# Output of a DFT surrogate (not calculations)

[ML-r2SCAN+rVV10] ScTiSbO6 [P-31c] (remark: without LO-TO splitting): highest zone-center phonon frequency = 733 cm⁻¹
[ML-r²SCAN] NbTaO5 [C2/c] (remark: without LO-TO splitting): highest zone-center phonon frequency = 953 cm⁻¹